Estimated by a model fitted to DFT

formula  case  method  hopping barrier for long-range diffusion [eV]
3C-SiC  Ta in interstitial configuration in charge state +5  ML-estimated r2SCAN  3.15